According to ML-r²SCAN, KHfTlSeS2 in C2/m has a Tr(κ_L)/3 of the isotopically pure material at 300 K (BTE, r2SCAN functional) of 0.79 W/(m·K).